Cu1 Na1 Se1 Sn1 Te1 (Pnma, no. 62) by ML-r2SCAN (remark: without LO-TO splitting) → highest-frequency Γ mode without LO–TO splitting 192 cm⁻¹
cubic In₂Ge₂O₇ by ML-r2SCANh (remark: without LO-TO splitting) → highest-frequency Γ mode without LO–TO splitting 844 cm⁻¹
As1 Ge2 Ni9 (P4/mmm, no. 123) by ML-r2SCAN (remark: without LO-TO splitting) → highest-frequency Γ mode without LO–TO splitting 314 cm⁻¹
B1 Pd3 Y1 (P4mm, no. 99) by ML-r2SCAN (remark: without LO-TO splitting) → highest-frequency Γ mode without LO–TO splitting 549 cm⁻¹
Mn2 Ni2 S2 Se1 Te1 (R3m, no. 160) by ML-r2SCAN+rVV10 (remark: without LO-TO splitting) → highest-frequency Γ mode without LO–TO splitting 329 cm⁻¹
Na1 Nb3 O7 (C2, no. 5) by ML-r2SCAN+U (remark: without LO-TO splitting) → highest-frequency Γ mode without LO–TO splitting 825 cm⁻¹
Al8 Er1 Mn4 (I4/mmm, no. 139) by ML-r2SCAN (remark: without LO-TO splitting) → highest-frequency Γ mode without LO–TO splitting 387 cm⁻¹
Cl6 Ir1 Tl1 (C2/m, no. 12) by ML-r2SCAN+rVV10 (remark: without LO-TO splitting) → highest-frequency Γ mode without LO–TO splitting 341 cm⁻¹
I1 O1 Pr1 (C2/m, no. 12) by ML-HSE06 (remark: without LO-TO splitting) → highest-frequency Γ mode without LO–TO splitting 493 cm⁻¹
O16 Si1 Sn7 (P-3m1, no. 164) by ML-r2SCAN (remark: without LO-TO splitting) → highest-frequency Γ mode without LO–TO splitting 789 cm⁻¹
pyrochlore Lu₂Sn₂O₇ by ML-PBEsol (remark: without LO-TO splitting) → highest-frequency Γ mode without LO–TO splitting 758 cm⁻¹
Sn3 Ti5 (P6₃/mcm, no. 193) by ML-r2SCAN (remark: without LO-TO splitting) → highest-frequency Γ mode without LO–TO splitting 318 cm⁻¹